{"formula": "CoPd3", "sg": "Pm-3m", "xc": "ML-r2SCAN meta-GGA", "R(650 nm) [%]": 69.7}